Estimates for ideal, clean interfaces

Compound, Functional, Remark, Work of separation [J/m²]
Pm-3m Pd3Sn(111) on Fm-3m Pt(110), ML-predicted r²SCAN+rVV10, -, 3.33
PdTe(10-10) [P63/mmc] on a CuGaSe2(101) [I-42d] substrate, ML-predicted r²SCAN+rVV10, this method failed a lab check: work of separation, 0.46
Y(0001)/corundum-type Al2O3(01−12), ML-predicted r²SCAN+rVV10, this method failed a lab check: a work of adhesion's change between two substrates, 1.82
Pm-3m VIr3(110) on Pnma YF3(010), ML-predicted r²SCAN+rVV10, this method failed a lab check: work of separation, 0.73
TaB2(0001) [P6/mmm] on a NdScO3(100) [Pnma] substrate, ML-predicted r²SCAN+rVV10, this method failed a lab check: work of separation, 2.26
Pm-3m ScPd3(100) on P21/m ZrTe3(001), ML-predicted r²SCAN+rVV10, -, 1.95
Gd3NbO7(100) [Cmcm] on a ZnTe(110) [F-43m] substrate, ML-predicted r²SCAN+rVV10, -, 0.97
W(100) [Im-3m] on an Au(100) [Fm-3m] substrate, ML-predicted r²SCAN+rVV10, -, 3.96